Estimates, from a fitted model

# ML-estimated relative permittivity
Ba2ZnSi2S7 = 9
BaK2Nb4Te12 = 20
Sr5Ta3.24Sb0.76O15 (P-3m1, trigonal) = 28
BaMnO6Pr2 = 23
CO9Si3Sr = 6.3
Se0.99Te0.01 = 12
B3La4O10Sm = 17
Dy2Te2.92Ir0.08O12 (C2/c, monoclinic) = 13
CaH2MgO5Si = 7.7
BeGaGeHO5 = 7.4
BDyO12S3 = 6.2
BaMn0.56Si0.44O3 = 14
Cu0.68Sr0.32O = 11
Se4SnZn2 = 10
Pb0.5Sr0.5F2 = 15
Gd3B(SeO)3 = 17
TbMoO4Cl = 10
Ba0.57K0.43SbO3 = 18
AsCLi = 6.9
K2O12S3Sr2 = 8
PbGe0.47Si0.53O3 (P4mm, tetragonal) = 29
Ca4SmDy3O10 = 19
Cs4H14C2Se4O17 = 5.7
GeNi0.53Sn0.47O3 = 11